Estimated by a model fitted to DFT

At the ML-estimated HSE06 level, a complex of a Be interstitial and a Li_i interstitial in orthorhombic Si2N2O (remark: shallow levels aren't counted) shows a (+3/+1) level measured from the valence band maximum of 2.72 eV.